Surrogate-model predictions

Within surrogate HSE06, a missing Al atom paired with Be substituting for Al in theta-aluminum oxide (C2/m) is found to have a binding energy ((Be(Al)-v(Al)) (q = -4) from Be(Al) (q = -1) + v(Al) (q = -3), energy cost of separating the pair) of -1.34 eV.
Zr substituting for W paired with Re substituting for W in 2H-tungsten diselenide was studied in ML-predicted HSE06 (remark: shallow levels aren't counted), where its ε(0/−1) − E_v equals 0.17 eV.
Fe on Hf's site next to Mg on Hf's site in HfO2 (Pca21) was studied in ML-estimated HSE06 (remark: shallow levels aren't counted), where its ε(+2/+1) − E_v equals 0.49 eV.
Within ML-predicted HSE06, In substituting for Sn paired with As substituting for O in α-stannous oxide (P4/nmm) (remark: shallow levels aren't counted) is found to have an E_c − ε(0/−1) of 0.32 eV.
Within surrogate HSE06, a F interstitial defect paired with Cd substituting for Ga in CuAu-I ordered InGaAs2 (P-4m2) (atomically ordered alloy) is found to have a binding energy ((Cd(Ga)-F(i)) (q = -2) from Cd(Ga) (q = -1) + F(i) (q = -1), energy cost of separating the pair) of -0.25 eV.
A Li interstitial defect paired with substitutional Bi in silicon-I was studied in estimated HSE06, where its binding energy (neutral pair from neutral constituents, energy cost of separating the pair) equals 0.18 eV.
A Cr interstitial defect paired with Li substituting for Si in α-quartz silicon dioxide (P3221) was studied in ML-estimated HSE06 (remark: shallow levels aren't counted), where its ε(−1/−2) − E_v equals 5.25 eV.
Within ML-HSE06, a Li interstitial defect paired with substitutional W in diamond (carbon) (remark: shallow levels aren't counted) is found to have an ε(+1/0) − E_v of 3.43 eV.